I41/a BaWO4(001) on F-43m AlP(110)
functional: ML-r2SCAN+rVV10 with HSE06 band edges
valence band offset of BaWO₄ with respect to AlP: -3.44 eV

copper antimony disulfide (001)/silicon (110) junction
functional: ML-r2SCAN+rVV10 with HSE06 band edges
valence band offset of CuSbS₂ with respect to Si: -0.29 eV

trigonal silica (101̄0)/strontium oxide (100) junction
functional: ML-r2SCAN+rVV10 with HSE06 band edges
valence band offset of SiO₂ with respect to SrO: -1.26 eV

Fm-3m LaP(100) on P-4m2 CdZnTe2(100) [zincblende (110)]
functional: ML-r2SCAN+rVV10 with HSE06 band edges
valence band offset of LaP with respect to CdZnTe₂: 0.29 eV

I-42d CuInSe2(110) on Fm-3m Li2O(111)
functional: ML-r2SCAN+rVV10 with HSE06 band edges
valence band offset of CuInSe₂ with respect to Li₂O: 1.16 eV

dicalcium germanide (001)/lithium phosphide (0001) junction
functional: ML-r2SCAN+rVV10 with HSE06 band edges
valence band offset of Ca₂Ge with respect to Li₃P: 1.38 eV

tungsten trioxide (001)/tetragonal barium titanate (100) junction
functional: ML-r2SCAN+rVV10 with HSE06 band edges
valence band offset of WO₃ with respect to BaTiO₃: -1.38 eV

yttrium oxide (110)/lanthanum oxyselenide (0001) junction
functional: ML-r2SCAN+rVV10 with HSE06 band edges
valence band offset of Y₂O₃ with respect to La₂O₂Se: -1.89 eV

magnesium bromide (0001)/tristrontium silicate (101) junction
functional: ML-r2SCAN+rVV10 with HSE06 band edges
valence band offset of MgBr₂ with respect to Sr₃SiO₅: -2.25 eV

magnesium metagermanate (010)/aluminum antimonide (111)B junction
functional: ML-r2SCAN+rVV10 with HSE06 band edges
valence band offset of MgGeO₃ with respect to AlSb: -3.90 eV

Fm-3m Mg2Ge(111) on I-42d AgAlTe2(110)
functional: ML-r2SCAN+rVV10 with HSE06 band edges
valence band offset of Mg₂Ge with respect to AgAlTe₂: 0.82 eV

Ba₂ZnSb₂ (110)/t-HfO₂ (001) junction
functional: ML-r2SCAN+rVV10 with HSE06 band edges
valence band offset of Ba₂ZnSb₂ with respect to HfO₂: 5.13 eV